a-Hf₀.₅₇La₀.₃₄Bi₀.₀₉O₁.₇₈₅ by ML-r2SCAN+rVV10 (remark: a learned potential made the glass) -> density 8.21 g/cm³
amorphous Si83Mg17 oxide by ML-r2SCAN+rVV10 (remark: a learned potential made the glass) -> density 2.35 g/cm³
a-Si₀.₇₇Ca₀.₁₈Hf₀.₀₅O₁.₈₂ by ML-r2SCAN+rVV10 (remark: a learned potential made the glass) -> density 2.74 g/cm³
a-ZrSiOxNy (Zr:Si = 55:45, O:N = 71:29) by ML-r2SCAN+rVV10 (remark: a learned potential made the glass) -> density 4.31 g/cm³
a-Ge₀.₅₂P₀.₁₂Te₀.₂₃Se₀.₁₃ by ML-r2SCAN+rVV10 (remark: a learned potential made the glass) -> density 5.04 g/cm³
a-Al₀.₁As₀.₀₈Te₀.₁₅Se₀.₆₇ by ML-r2SCAN+rVV10 (remark: a learned potential made the glass) -> density 4.46 g/cm³
a-Ge₀.₀₅P₀.₀₈Te₀.₃₆S₀.₅₁ by ML-r2SCAN+rVV10 (remark: a learned potential made the glass) -> density 3.78 g/cm³
a-Al₀.₁₇Te₀.₇₆S₀.₀₇ by ML-r2SCAN+rVV10 (remark: a learned potential made the glass) -> density 5.12 g/cm³
amorphous Hf86Si14 oxide by ML-r2SCAN+rVV10 (remark: a learned potential made the glass) -> density 8.50 g/cm³
a-Si₀.₃₅Al₀.₃₅La₀.₃O₁.₆₇₅ by ML-r2SCAN+rVV10 (remark: a learned potential made the glass) -> density 4.01 g/cm³
amorphous Fe38Ni52P10 by ML-r2SCAN (remark: a learned potential made the glass) -> density 8.04 g/cm³
a-Fe₀.₇₄B₀.₂₂N₀.₀₄ by ML-r2SCAN (remark: a learned potential made the glass) -> density 7.22 g/cm³
Mo63Ti20Y17 metallic glass by ML-r2SCAN (remark: a learned potential made the glass) -> density 7.60 g/cm³
Ni₀.₅₉Ti₀.₃B₀.₁₁ metallic glass by ML-r2SCAN (remark: a learned potential made the glass) -> density 7.16 g/cm³
a-Zn₀.₄₆Sn₀.₃₁Ga₀.₂₃O₁.₄₂₅ by ML-r2SCAN+rVV10 (remark: a learned potential made the glass) -> density 5.94 g/cm³
a-Hf₀.₇₈Ge₀.₁₂Ga₀.₁O₁.₉₅ by ML-r2SCAN+rVV10 (remark: a learned potential made the glass) -> density 8.50 g/cm³
a-In₀.₄₈Ga₀.₂₇Al₀.₂₅O₁.₅ by ML-r2SCAN+rVV10 (remark: a learned potential made the glass) -> density 5.62 g/cm³
amorphous Ta46Ti30Te18Nb6 oxide by ML-r2SCAN+rVV10 (remark: a learned potential made the glass) -> density 6.09 g/cm³
a-Ga₀.₅₇Zn₀.₃In₀.₁₃O₁.₃₅ by ML-r2SCAN+rVV10 (remark: a learned potential made the glass) -> density 5.53 g/cm³
amorphous Pb17Se76S7 by ML-r2SCAN+rVV10 (remark: a learned potential made the glass) -> density 5.02 g/cm³
amorphous Si62P31La7 oxide by ML-r2SCAN+rVV10 (remark: a learned potential made the glass) -> density 2.60 g/cm³
a-Ta₀.₄₉Pb₀.₃₁La₀.₁₃Al₀.₀₇O₁.₈₃₅ by ML-r2SCAN+rVV10 (remark: a learned potential made the glass) -> density 7.62 g/cm³
amorphous Bi69La17S14 oxide by ML-r2SCAN+rVV10 (remark: a learned potential made the glass) -> density 7.40 g/cm³